Machine-learning estimates, not calculations

{"formula": "body-centered cubic W(110)/SrSn(001) interface", "xc": "ML-predicted r2SCAN+rVV10", "work of separation [J m⁻²]": 2.03}
{"formula": "P63/mmc NiAs(10-11) on I4/mmm SrGa4(103)", "xc": "ML-predicted r2SCAN+rVV10", "work of separation [J m⁻²]": 1.82}
{"formula": "Hf3AlN(021)/NbTe4(100) interface", "xc": "ML-predicted r2SCAN+rVV10", "work of separation [J m⁻²]": 2.01}
{"formula": "HgPo(100)/Ni3Si(100) interface", "xc": "ML-predicted r2SCAN+rVV10", "work of separation [J m⁻²]": 2.74}
{"formula": "Pm-3m YbHg(110) on P4/mmm TaRu(110)", "xc": "ML-predicted r2SCAN+rVV10", "work of separation [J m⁻²]": 2.87}
{"formula": "BeSe(110)/CdP2(110) interface", "xc": "ML-predicted r2SCAN+rVV10", "work of separation [J m⁻²]": 0.52}
{"formula": "BaMoO3(111)/BaSnO3(100) interface", "xc": "ML-predicted r2SCAN+rVV10", "remark": "this method failed a lab check: work of separation", "work of separation [J m⁻²]": 2.92}
{"formula": "Hf3Ge2(100)/Ba3SnO(110) interface", "xc": "ML-predicted r2SCAN+rVV10", "work of separation [J m⁻²]": 1.28}
{"formula": "ZrB2(11-20)/HfTe2(0001) interface", "xc": "ML-predicted r2SCAN+rVV10", "work of separation [J m⁻²]": 1.03}
{"formula": "SiSe2(010)/Li3N(10-10) interface", "xc": "ML-predicted r2SCAN+rVV10", "work of separation [J m⁻²]": 0.3}
{"formula": "P42/mnm TiO2(100) on Fm-3m BaO(100)", "xc": "ML-predicted r2SCAN+rVV10", "work of separation [J m⁻²]": 0.46}
{"formula": "Pt2B(10-10)/PtGe2(010) interface", "xc": "ML-predicted r2SCAN+rVV10", "work of separation [J m⁻²]": 2.33}
{"formula": "BaMoO3(100)/Rh(100) interface", "xc": "ML-predicted r2SCAN+rVV10", "work of separation [J m⁻²]": 2.75}
{"formula": "Ni5Ge3(110)/TlI(001) interface", "xc": "ML-predicted r2SCAN+rVV10", "remark": "this method failed a lab check: work of separation", "work of separation [J m⁻²]": 0.89}
{"formula": "K(110) bonded to MgGa2O4(001)", "xc": "ML-predicted r2SCAN+rVV10", "remark": "this method failed a lab check: a work of adhesion's change between two substrates", "work of separation [J m⁻²]": 0.59}
{"formula": "Rh(110)/hexagonal GaN(10-10) interface", "xc": "ML-predicted r2SCAN+rVV10", "remark": "this method failed a lab check: work of separation", "work of separation [J m⁻²]": 2.54}